ML estimates for possibly hypothetical materials (not calculations):

[ML-r2SCAN+U] LaEu3Ni6Pd2 in Fd-3m: mean field temperature = 108 K
[ML-DFT (r2SCAN)] strontium gadolinium scandium oxide (Sr2GdSc3O8) in I4_122: mean field temperature = 2.7 K
[ML-DFT (r2SCAN)] HoYS3 in Pnma, at 300 K: isochoric heat capacity = 1.7 MJ/(m³ K)
[ML-r2SCAN shifted to the HSE06 gap] rubidium molybdenum fluoride (Rb4MoF10) in P-31m: onset of direct absorption at 1 per μm = 3.2 eV
[ML-DFT (r2SCAN)] Sc4V2Ga3C3 in C2/c: highest plasma frequency = 3.1 eV
[ML-hybrid DFT (HSE06)] BiSi2Se4 in P4/nnc: reflectance below the gap = 0.23
[ML-r2SCAN+rVV10] LiTlAgInS4 in I-4: vibrational free energy (100 K) = 30 meV/atom
[ML-r2SCAN+U] manganese beryllium zinc oxide (MnBe2Zn5O11) in P-3: magnetisation = 0.15 T